# ML estimates for possibly hypothetical materials (not first-principles results)

We ran ML-r2SCAN meta-GGA on a-Al2O3 covered by crystalline Nb3TiN4, with 2 O/nm² at the interface (remark: a learned potential made the glass; this method failed a lab check) and found that its effective work function (EWF) is 4.6 eV.
We ran ML-r2SCAN meta-GGA on neutral V_O in LaTa7O19 [P-6c2] (oxygen-rich environment) and found that its E_form is 4.9 eV.
When a (116)-oriented surface of Be4P2S [I-4m2] is calculated with ML-RPBE, the E_ads(N) from RPBE is 0.8 eV.
We ran ML-r2SCAN+U+rVV10 and HSE06 on C4H6CoO6 [P21/c] and found that its high-frequency dielectric constant ε∞ is 2.6.
We ran ML-r2SCAN meta-GGA on ZrCu3Ga [P21/m] and found that its ΔHf is -0.2 eV atom⁻¹.
When the ScNiSi/6H-SiC(000-1) contact is calculated with ML-r2SCAN with HSE06 band edges (remark: this method failed a lab check), the n-type Schottky barrier height is 1.1 eV.
When amorphous Si60Fe20Ge20 oxide is calculated with ML-r2SCAN with HSE06's shift (remark: a learned potential made the glass; this method failed a lab check), the estimated Tauc band gap is 5.1 eV.
We ran ML-HSE06 hybrid DFT on Li16In8AlB7O32 [C2] and found that its estimated band gap is 4.6 eV.